Estimated by a model fitted to DFT

tetragonal Mo<sub>5</sub>Si<sub>3</sub>(100) grown on cubic FeNi<sub>3</sub>(100)
functional: ML-estimated r2SCAN+rVV10
work of separation per unit area: 5.16 J/m^2

β-Mn-type Mo<sub>3</sub>Al<sub>2</sub>C(100) grown on CsCl-type VTc(100)
functional: ML-estimated r2SCAN+rVV10
work of separation per unit area: 6.13 J/m^2

L21 Co<sub>2</sub>MnSn(111) grown on rhombohedral KNdS<sub>2</sub>(0001)
functional: ML-estimated r2SCAN+rVV10
remark: this method failed a lab check: work of separation
work of separation per unit area: 0.56 J/m^2

Pm-3m BaNbO3(100) on R32 Ni3Se2(10-11)
functional: ML-estimated r2SCAN+rVV10
work of separation per unit area: 1.56 J/m^2

P6/mmm MgB2(0001) on F-43m GaSb(110)
functional: ML-estimated r2SCAN+rVV10
remark: this method failed a lab check: work of separation
work of separation per unit area: 1.83 J/m^2

P63/mmc Ti3Al(20-21) on Fm-3m PbF2(110)
functional: ML-estimated r2SCAN+rVV10
remark: this method failed a lab check: work of separation
work of separation per unit area: 1.75 J/m^2

NaCl-type NdTe(100) grown on orthorhombic GeS(100)
functional: ML-estimated r2SCAN+rVV10
remark: this method failed a lab check: work of separation
work of separation per unit area: 0.74 J/m^2

R-3c Zr3O(11-23) on Fm-3m TiC(100)
functional: ML-estimated r2SCAN+rVV10
work of separation per unit area: 3.78 J/m^2

CuAu(101)/NiSi<sub>2</sub>(111)
functional: ML-estimated r2SCAN+rVV10
remark: this method has passed no lab check, and failed one on pairs that react
interface separation energy: 2.58 J/m^2

hexagonal Nb<sub>3</sub>Se<sub>4</sub>(10-10) grown on cubic Ca<sub>3</sub>BiN(110)
functional: ML-estimated r2SCAN+rVV10
remark: this method failed a lab check: work of separation
work of separation per unit area: 0.99 J/m^2

cubic SrTiO<sub>3</sub>(100) grown on hexagonal CaIn<sub>2</sub>P<sub>2</sub>(10-12)
functional: ML-estimated r2SCAN+rVV10
work of separation per unit area: 0.94 J/m^2

Fd-3m Ge(110) on P-4m2 InGaP2(112) [zincblende (110)]
functional: ML-estimated r2SCAN+rVV10
work of separation per unit area: 2.12 J/m^2

tetragonal Ta<sub>2</sub>Ni(110) grown on orthorhombic PtGe<sub>2</sub>(110)
functional: ML-estimated r2SCAN+rVV10
work of separation per unit area: 4.11 J/m^2

TiSi<sub>2</sub>(001) [Fddd] grown on hexagonal Ta<sub>2</sub>GaC(0001)
functional: ML-estimated r2SCAN+rVV10
work of separation per unit area: 4.73 J/m^2

Sb(0001) on Ca-ended CaTiO3(010) (orthorhombic perovskite structure)
functional: ML-estimated r2SCAN+rVV10
remark: this method failed a lab check: a work of adhesion's change between two substrates
interface separation energy: 0.4 J/m^2

tetragonal Zr<sub>3</sub>Si(110) grown on cubic LaRu<sub>2</sub>(110)
functional: ML-estimated r2SCAN+rVV10
work of separation per unit area: 4.41 J/m^2

cubic BAs(110) grown on body-centered cubic Ag<sub>3</sub>PO<sub>4</sub>(110)
functional: ML-estimated r2SCAN+rVV10
work of separation per unit area: 1.34 J/m^2

Co(0001)/W<sub>5</sub>Si<sub>3</sub>(101)
functional: ML-estimated r2SCAN+rVV10
remark: this method has passed no lab check, and failed one on pairs that react
interface separation energy: 4.29 J/m^2

trigonal CaZn<sub>2</sub>P<sub>2</sub>(0001) grown on cubic CaSe(100)
functional: ML-estimated r2SCAN+rVV10
work of separation per unit area: 0.58 J/m^2

Pd(111) on LaPO4(010) (monazite structure)
functional: ML-estimated r2SCAN+rVV10
remark: this method failed a lab check: a work of adhesion's change between two substrates
interface separation energy: 0.73 J/m^2

L12 VRh<sub>3</sub>(100) grown on trigonal TiTe<sub>2</sub>(0001)
functional: ML-estimated r2SCAN+rVV10
work of separation per unit area: 2.04 J/m^2

Fd-3m LuIr2(111) on Fd-3m Si(111)
functional: ML-estimated r2SCAN+rVV10
remark: this method failed a lab check: work of separation
work of separation per unit area: 3.7 J/m^2

rhombohedral As(0001) grown on tetragonal CaMoO<sub>4</sub>(112)
functional: ML-estimated r2SCAN+rVV10
remark: this method failed a lab check: work of separation
work of separation per unit area: 0.37 J/m^2

Pnnm CaBr2(010) on P63/mmc BaAgP(10-10)
functional: ML-estimated r2SCAN+rVV10
work of separation per unit area: 0.42 J/m^2